Estimates, from a fitted model

Columns: ML-estimated energy gap [eV]; ML-estimated atomic volume Ω [Å³]; ML-estimated bulk modulus [GPa]; ML-estimated formation enthalpy [eV/atom]; ML-estimated shear modulus G [gigapascals]
Se0.94S0.06, 1.91, 27.5, 14.7, 0.03, 9
R32 RbZn2CoBr2O3, 3.74, 22.5, 28.5, -1.5, 14
K3AlO8, 4.41, 14.44, 40.6, -1.4, 18
CdS0.85Hf0.15, 1.72, 23.2, 56, -0.78, 21
CrFe2SeS7, 0.78, 18.99, 43.3, -0.51, 28
CaAgAs0.8P0.2, 0.54, 21.0, 70, -0.8, 41
Cu5.4Ca0.6Ge6O24H12, 3.56, 9.93, 67, -1.4, 36
Pnma LaScTe3, 0.48, 30.8, 50, -1.6, 26